These calculated values have been blurred a little, so none is exact

approximate hybrid DFT (HSE06) gives P hopping between interstitial positions in BN (#216) (zinc-blende, charge state -1) (remark: The r2SCAN search in the smaller supercell gave a path whose top lies 0.3 eV above this path's highest saddle in that same cell) an energy barrier for three-dimensional migration of 5.41 eV. approximate hybrid DFT (HSE06) predicts that Ti hopping between interstitial positions in Sc2O3 (#206) (bixbyite, charge state +2, unpaired electrons: 2) has an energy barrier for three-dimensional migration of 2.03 eV. approximate hybrid DFT (HSE06) predicts that Ti migration by the interstitial mechanism in SiC (P63mc) (4H, charge +2, unpaired electrons: 2) has an E_mig within the (0 0 1) plane of 3.19 eV. approximate hybrid DFT (HSE06) predicts that F migration by the vacancy mechanism in HfSiO4 (I41/amd) (zircon-type, on O's site, paired with a vacancy of O, charge +3) (remark: The guest and the vacancy have formal charges of one sign, so they may repel, and be kept together only by the definition; The r2SCAN search in 324 sites also met a path whose top is at only about 1.7 eV) has an energy barrier for three-dimensional migration of 2.52 eV. approximate DFT (r2SCAN) predicts that H hopping between interstitial positions in Ta (#229) (bcc) has an energy barrier for three-dimensional migration of 0.06 eV. approximate DFT (r2SCAN) gives migration of the Na_Be–V_Be pair in BeO (#186) (wurtzite, charge state -3) (remark: The guest and the vacancy have formal charges of one sign, so they may repel, and be kept together only by the definition) an E_mig within the (0 0 1) plane of 2.08 eV. approximate DFT (r2SCAN) predicts that F migration by the interstitial mechanism in ZrSiO4 (I41/amd) (zircon-type, charge +1) (remark: At the highest saddle the closed shell isn't the lowest electronic state) has a migration barrier height along [0 1 0] of 1.69 eV. approximate DFT (r2SCAN) predicts that Co hopping between interstitial positions in MoS2 (#194) (bulk 2H, charge state +1, unpaired electrons: 2) has an E_mig within the (0 0 1) plane of 0.39 eV.